Estimates for ideal, clean interfaces

Calculations on LaBi(100) [Fm-3m] on BaSnF6(01-12) [R-3] with estimated r2SCAN+rVV10 (remark: this method failed a lab check: work of separation) yield a work per unit area to separate the interface into two free surfaces of 0.84 J m⁻².

With estimated r2SCAN+rVV10, we obtain for Ta$_{2}$C(0001) with a Ta(110) overlayer a work per unit area to separate the interface into two free surfaces of 5.81 J m⁻².